Surrogate-model predictions (not first-principles results).

Formula	Functional	Remark	Effective work function [eV]
TcPd$_{3}$/a-ZrO$_{2}$	ML-r2SCAN	a learned potential made the glass; this method failed a lab check	4.63